Estimated by a model fitted to DFT

| crystal | theory | remark | work of separation [J/m²] |
|---|---|---|---|
| BaMoO₄ (101) [I4₁/a]/Zn₂V₂O₇ (110) [C2/m] junction | ML-r2SCAN+rVV10 | - | 0.63 |
| WSi₂ (110) [I4/mmm]/HoS (100) [Fm3̄m] junction | ML-r2SCAN+rVV10 | - | 1.93 |
| Cr₃Si (110) [Pm3̄n]/MnO₂ (110) [P4₂/mnm] junction | ML-r2SCAN+rVV10 | this method failed a lab check: work of separation | 3.76 |
| FeNi₃ (111) [Pm3̄m]/GeO₂ (101̄1) [P3₁21] junction | ML-r2SCAN+rVV10 | this method failed a lab check: work of separation | 1.9 |
| LaH₂ (111) [Fm3̄m]/TiO₂ (101) [I4₁/amd] junction | ML-r2SCAN+rVV10 | this method failed a lab check: work of separation | 2.1 |
| Mo₂B (101) [I4/mcm]/NbB₂ (112̄0) [P6/mmm] junction | ML-r2SCAN+rVV10 | - | 4.21 |
| Ta₂B (101) [I4/mcm]/CaI₂ (0001) [P3̄m1] junction | ML-r2SCAN+rVV10 | this method failed a lab check: work of separation | 0.44 |
| CuAlO₂ (011̄2) [R3̄m]/LaN (100) [Fm3̄m] junction | ML-r2SCAN+rVV10 | - | 0.97 |